Surrogate-model predictions

compound & functional & remark & work of separation per unit area [J m⁻²] \\
\hline
P4/mmm TiAlN2(001) [rock salt (100)] on Fm-3m TaN(100) & ML-predicted r2SCAN+rVV10 & - & 1.79 \\
Al(100)/cubic ZrO2(110) & ML-predicted r2SCAN+rVV10 & this method failed a lab check: work of separation & 1.35 \\